Estimates, from a fitted model

# ML-estimated volume per atom [Å³]; ML-estimated Debye temperature [kelvin]; ML-estimated Young's modulus [GPa]; ML-estimated formation enthalpy [eV/at.]; ML-estimated melting point [kelvin]
CsRuNO<sub>3</sub>, 19.11 190 31.5 -1.00 893
Mg<sub>2</sub>Ti<sub>2</sub>AlIr<sub>5</sub>, 14.47 360 274 -0.80 2060
Mn<sub>0.95</sub>Fe<sub>0.05</sub>CO<sub>3</sub>, 10.31 520 114 -1.82 1295
Sm2SrAl2S7, 22.3 310 78 -1.99 1457
RbFe<sub>2</sub>Ag<sub>3</sub>S<sub>5</sub>, 22.7 200 38.2 -0.55 1044
Sc<sub>1.7</sub>Mn<sub>0.3</sub>TiO<sub>5</sub>, 11.28 620 210 -3.51 2040
Tm-Cu-Pd compound TmCu3Pd, 15.00 270 121 -0.41 1273
Mg<sub>2</sub>PH<sub>4</sub>F<sub>13</sub>, 11.08 350 35.3 -2.73 466
VCoHPbO<sub>5</sub>, 12.35 320 76 -1.68 1145
Pt<sub>0.97</sub>Sr<sub>0.03</sub>O, 12.36 270 127 -0.49 1588
Mg<sub>2</sub>Ni<sub>12</sub>P<sub>7</sub>, 12.13 400 170 -0.61 1399
Cs<sub>2</sub>AgBi<sub>0.26</sub>Sb<sub>0.74</sub>Br<sub>6</sub>, 35.9 140 23.2 -1.23 804
AlPH<sub>7</sub>C<sub>2</sub>S<sub>5</sub>N, 14.99 260 18.6 -0.37 582
LaAlSe<sub>3</sub>, 25.0 250 68 -1.69 1446
LiTb<sub>2</sub>RuO<sub>6</sub>, 11.50 430 164 -2.74 1826
AgC3S3N3H2, 15.78 190 15.0 0.21 440